Machine-learning estimates, not calculations

Formula, Theory, Remark, Result
Pmmn CuTe(001) on P4/mbm Hf3Ge2(110), ML-estimated r2SCAN+rVV10, -, work of separation per unit area 1.5 J m⁻²
Nb3Sn(100) on top of Zn(0001), ML-estimated r2SCAN+rVV10, -, work of separation per unit area 2.8 J m⁻²
Im-3m Cr(111) on Pm-3m LaPd3(100), ML-estimated r2SCAN+rVV10, -, work of separation per unit area 3.9 J m⁻²
YGe3(001) on top of Nb(110), ML-estimated r2SCAN+rVV10, -, work of separation per unit area 3.1 J m⁻²
Ta5Si3(110) on top of ErMg(100), ML-estimated r2SCAN+rVV10, -, work of separation per unit area 3.2 J m⁻²
NiGe(011) on top of TiGa3(112), ML-estimated r2SCAN+rVV10, -, work of separation per unit area 2.2 J m⁻²
Fm-3m Cu(100) on Immm Rb2PtS2(011), ML-estimated r2SCAN+rVV10, this method failed a lab check: work of separation, work of separation per unit area 0.8 J m⁻²
rhombohedral LaAlO3(01-12) on top of B6O(01-12), ML-estimated r2SCAN+rVV10, -, work of separation per unit area 2.6 J m⁻²
As2Te3(001) on top of Cu2ZnSiS4(010), ML-estimated r2SCAN+rVV10, -, work of separation per unit area 0.3 J m⁻²
TiIr3(111) on top of TiAl(110), ML-estimated r2SCAN+rVV10, -, work of separation per unit area 4.8 J m⁻²
GaAs(100) on top of RbTmO2(0001), ML-estimated r2SCAN+rVV10, -, work of separation per unit area 0.4 J m⁻²
TiW(100) [bcc (100)] on top of FePd(001), ML-estimated r2SCAN+rVV10, -, work of separation per unit area 5.6 J m⁻²
Zr5Te6(11-20) on top of MgI2(0001), ML-estimated r2SCAN+rVV10, this method failed a lab check: work of separation, work of separation per unit area 0.3 J m⁻²
Ta2Se(001) on top of AgInO2(01-12), ML-estimated r2SCAN+rVV10, this method failed a lab check: work of separation, work of separation per unit area 0.7 J m⁻²
RuSi(100) on top of YPtSb(100), ML-estimated r2SCAN+rVV10, -, work of separation per unit area 2.7 J m⁻²
Ti(0001) on top of YF3(010), ML-estimated r2SCAN+rVV10, this method failed a lab check: a work of adhesion's change between two substrates, interface separation energy 0.9 J m⁻²
ScSe(100) on top of BeTe(110), ML-estimated r2SCAN+rVV10, this method failed a lab check: work of separation, work of separation per unit area 0.5 J m⁻²
HfSiO4(110) on top of ErNiSb(110), ML-estimated r2SCAN+rVV10, -, work of separation per unit area 1.4 J m⁻²
P21/c MoO2(10-1) on P-421m AgYTe2(100), ML-estimated r2SCAN+rVV10, this method failed a lab check: work of separation, work of separation per unit area 1 J m⁻²
V3Si(100) on top of CaMoO4(101), ML-estimated r2SCAN+rVV10, this method failed a lab check: work of separation, work of separation per unit area 1.7 J m⁻²
Cr3C2(001) on top of InS(100), ML-estimated r2SCAN+rVV10, this method failed a lab check: work of separation, work of separation per unit area 2.2 J m⁻²
Zr(0001) on top of PtSi(011), ML-estimated r2SCAN+rVV10, "this method has passed no lab check, and failed one on pairs that react", interface separation energy 4.1 J m⁻²
Mg(0001) on top of La2O3(0001), ML-estimated r2SCAN+rVV10, this method failed a lab check: a work of adhesion's change between two substrates, interface separation energy 0.6 J m⁻²
Pt3Ge(112) on top of InSb(110), ML-estimated r2SCAN+rVV10, this method failed a lab check: work of separation, work of separation per unit area 1.8 J m⁻²
Pd(111) on top of CdCl2(0001), ML-estimated r2SCAN+rVV10, this method failed a lab check: work of separation, work of separation per unit area 0.5 J m⁻²
Ir2Si(100) on top of BeS(110), ML-estimated r2SCAN+rVV10, this method failed a lab check: work of separation, work of separation per unit area 1.3 J m⁻²
TaSe3(001) on top of Ti(0001), ML-estimated r2SCAN+rVV10, -, work of separation per unit area 3 J m⁻²
SrSn(001) on top of WN(0001), ML-estimated r2SCAN+rVV10, -, work of separation per unit area 2.7 J m⁻²
R-3m B6O(01-12) on Pm-3m PbTiO3(110), ML-estimated r2SCAN+rVV10, -, work of separation per unit area 2.7 J m⁻²
SrNb4O6(001) on top of CsGeI3(11-20), ML-estimated r2SCAN+rVV10, this method failed a lab check: work of separation, work of separation per unit area 0.7 J m⁻²
Pm-3m NbIr3(110) on I-42d ZnGeAs2(110), ML-estimated r2SCAN+rVV10, this method failed a lab check: work of separation, work of separation per unit area 3.6 J m⁻²
ScGe(001) on top of Ag(100), ML-estimated r2SCAN+rVV10, -, work of separation per unit area 1.7 J m⁻²